A machine-learned model estimated all of the following values to approximate the stated functional; they are not calculations or measurements. Some random noise has been added.

Applied to Sn substituting for Si placed at the Ni2B (relaxed from COD 1511265)-on-Si(001) interface (remark: an idealized interface), ML-estimated r2SCAN gives the segregation energy (energy change on moving the dopant from inside the semiconductor to its most stable interface site) as -0.7 eV.
Density functional theory with ML-estimated r2SCAN puts the segregation energy (dopant energy at the best interface site minus that inside the semiconductor) for a single Te atom replacing Si at an interface site in the Al/SiGe(001) stack (remark: an idealized interface) at -1.2 eV.
If you need the defect-pair binding energy for the O-on-Se substitution directly beside the P-on-Se substitution in single-layer WSe2 (remark: all defects neutral), ML-estimated HSE06 gives 0.3 eV.
When the 1NN complex of an added Ta atom on top of the layer with an adsorbed C atom in single-layer MoTe2 is treated with ML-estimated HSE06, the defect binding energy (pair and separate parts all uncharged, positive means bound) is 1.35 eV.
